Machine-learning estimates, not calculations

Pm-3m MgPd(110) on R-3c Ni3C(10-14) was studied in surrogate r2SCAN+rVV10, where its W_sep equals 2.93 J m-2.
Within surrogate r2SCAN+rVV10, Cu3Sn(100) on top of TbMg(110) is found to have a W_sep of 2.22 J m-2.
Ni2In3(01-11) on top of Ag(111) was studied in surrogate r2SCAN+rVV10, where its W_sep equals 1.79 J m-2.
Within surrogate r2SCAN+rVV10, MgWO4(010) on top of SrGd2O4(001) is found to have a W_sep of 1.15 J m-2.
Na(110)/ZnTiO3(0001) was studied in surrogate r2SCAN+rVV10 (remark: this method failed a lab check: a work of adhesion's change between two substrates), where its W_sep equals 1.2 J m-2.
Within surrogate r2SCAN+rVV10, ErMg(110) on top of LaCuO3(10-14) is found to have a W_sep of 6.49 J m-2.
Within surrogate r2SCAN+rVV10, Fm-3m Pd(110) on Pm-3m NbIr3(110) is found to have a W_sep of 6.07 J m-2.
I-42m V3S(110) on Pnma ThSe2(100) was studied in surrogate r2SCAN+rVV10 (remark: this method failed a lab check: work of separation), where its W_sep equals 1.27 J m-2.
NbIr3(100) on top of hexagonal MoS2(0001) was studied in surrogate r2SCAN+rVV10 (remark: this method failed a lab check: work of separation), where its W_sep equals 1.91 J m-2.
TaS2(0001) on top of YZn(111) was studied in surrogate r2SCAN+rVV10, where its W_sep equals 2.44 J m-2.
Within surrogate r2SCAN+rVV10, Pm-3m YbIn(110) on Fm-3m NiSi2(110) is found to have a W_sep of 2.38 J m-2.
Within surrogate r2SCAN+rVV10, Pm-3m TmAu(100) on P42/nmc ZrO2(001) (remark: this method failed a lab check: work of separation) is found to have a W_sep of 2.42 J m-2.
monoclinic HfZrO4(001) [ferroelectric hafnia (100)] on top of hexagonal CdSe(11-20) was studied in surrogate r2SCAN+rVV10, where its W_sep equals 0.83 J m-2.
Fm-3m Al(110) on I-42d CuGaSe2(101) was studied in surrogate r2SCAN+rVV10 (remark: this method failed a lab check: work of separation), where its W_sep equals 1.12 J m-2.
IrO2(110) on top of TlI(010) was studied in surrogate r2SCAN+rVV10 (remark: this method failed a lab check: work of separation), where its W_sep equals 1.01 J m-2.
I-42d MgGeP2(001) on Pnnm In4Se3(010) was studied in surrogate r2SCAN+rVV10, where its W_sep equals 0.6 J m-2.